Estimated by a model fitted to DFT

Crystal, System, Method, Remark, Thermodynamic charge transition level (+2/0) from the valence band [eV]
monoclinic HfO2, nearest-neighbor pair of a Na atom at an interstitial site and interstitial N, ML-predicted HSE06, shallow levels aren't counted, 2.26